Learned estimates of DFT results.

With ML-r2SCAN+rVV10, we obtain for bilayer RbRe2Te4F7 (remark: this method failed a lab check) a separation energy per unit area of 0.288 J m⁻².

With ML-r2SCAN+rVV10, we obtain for bilayer ScTe2Br2 (remark: this method failed a lab check) a separation energy per unit area of 0.244 J m⁻².

Calculations on bilayer Ni2VTe2 with ML-r2SCAN+rVV10 (remark: this method failed a lab check) yield a separation energy per unit area of 0.382 J m⁻².

Calculations on bilayer NbPd2TeSe with ML-r2SCAN+rVV10 (remark: this method failed a lab check) yield a separation energy per unit area of 0.395 J m⁻².

Calculations on bilayer MnCl2 with ML-r2SCAN+rVV10 (remark: this method failed a lab check) yield a separation energy per unit area of 0.188 J m⁻².

Calculations on bilayer TaNi2S2 with ML-r2SCAN+rVV10 (remark: this method failed a lab check) yield a separation energy per unit area of 0.379 J m⁻².

With ML-r2SCAN+rVV10, we obtain for bilayer InTe (remark: this method failed a lab check) a separation energy per unit area of 0.229 J m⁻².

With ML-r2SCAN+rVV10, we obtain for bilayer NbTe4I (remark: this method failed a lab check) a separation energy per unit area of 0.284 J m⁻².

With ML-r2SCAN+rVV10, we obtain for bilayer PdBrI2 (remark: this method failed a lab check) a separation energy per unit area of 0.288 J m⁻².

Calculations on the Al2S2O5(OH)4 homobilayer (parent space group 1) with ML-r2SCAN+rVV10 (remark: this method failed a lab check) yield a separation energy per unit area of 0.457 J m⁻².

Calculations on bilayer ThReTe4 with ML-r2SCAN+rVV10 (remark: this method failed a lab check) yield a separation energy per unit area of 0.316 J m⁻².

With ML-r2SCAN+rVV10, we obtain for bilayer FeGa2S4 (remark: this method failed a lab check) a separation energy per unit area of 0.263 J m⁻².

Calculations on bilayer NbCrSe5 with ML-r2SCAN+rVV10 (remark: this method failed a lab check) yield a separation energy per unit area of 0.411 J m⁻².

With ML-r2SCAN+rVV10, we obtain for bilayer HfTeSe4 (remark: this method failed a lab check) a separation energy per unit area of 0.276 J m⁻².

With ML-r2SCAN+rVV10, we obtain for bilayer TiGeSe4 (remark: this method failed a lab check) a separation energy per unit area of 0.320 J m⁻².

With ML-r2SCAN+rVV10, we obtain for bilayer AlTe (remark: this method failed a lab check) a separation energy per unit area of 0.215 J m⁻².

Calculations on bilayer CuC4N2H8O4 with ML-r2SCAN+rVV10 (remark: this method failed a lab check) yield a separation energy per unit area of 0.424 J m⁻².

With ML-r2SCAN+rVV10, we obtain for bilayer SnPTe3 (remark: this method failed a lab check) a separation energy per unit area of 0.305 J m⁻².

With ML-r2SCAN+rVV10, we obtain for bilayer GaNH3F3 (remark: this method failed a lab check) a separation energy per unit area of 0.538 J m⁻².

With ML-r2SCAN+rVV10, we obtain for bilayer Ta2CdSe6 (remark: this method failed a lab check) a separation energy per unit area of 0.316 J m⁻².

With ML-r2SCAN+rVV10, we obtain for bilayer VIrS4 (remark: this method failed a lab check) a separation energy per unit area of 0.364 J m⁻².

Calculations on bilayer CuBr(OH) with ML-r2SCAN+rVV10 (remark: this method failed a lab check) yield a separation energy per unit area of 0.389 J m⁻².

Calculations on bilayer Hf5P2Se4 with ML-r2SCAN+rVV10 (remark: this method failed a lab check) yield a separation energy per unit area of 0.386 J m⁻².

With ML-r2SCAN+rVV10, we obtain for bilayer SAs2 (remark: this method failed a lab check) a separation energy per unit area of 0.294 J m⁻².

Calculations on bilayer Sr2CoO2Br2 with ML-r2SCAN+rVV10 (remark: this method failed a lab check) yield a separation energy per unit area of 0.334 J m⁻².

Calculations on bilayer FeI2 with ML-r2SCAN+rVV10 (remark: this method failed a lab check) yield a separation energy per unit area of 0.216 J m⁻².

Calculations on bilayer Ta2CdTe6 with ML-r2SCAN+rVV10 (remark: this method failed a lab check) yield a separation energy per unit area of 0.338 J m⁻².

Calculations on bilayer BaBr2 with ML-r2SCAN+rVV10 (remark: this method failed a lab check) yield a separation energy per unit area of 0.264 J m⁻².

Calculations on the black phosphorus bilayer with ML-r2SCAN+rVV10 (remark: this method failed a lab check) yield a separation energy per unit area of 0.374 J m⁻².

Calculations on bilayer Nb2PtSe6 with ML-r2SCAN+rVV10 (remark: this method failed a lab check) yield a separation energy per unit area of 0.354 J m⁻².

With ML-r2SCAN+rVV10, we obtain for bilayer ZrMnS (remark: this method failed a lab check) a separation energy per unit area of 0.440 J m⁻².

With ML-r2SCAN+rVV10, we obtain for bilayer Hf3Te2 (remark: this method failed a lab check) a separation energy per unit area of 0.459 J m⁻².